Output of a DFT surrogate for real and hypothetical materials (not simulated directly)

When La₂In₃Ge₃ [Pmmm] is calculated with ML-r²SCAN, the formation energy is -0.52 eV per atom.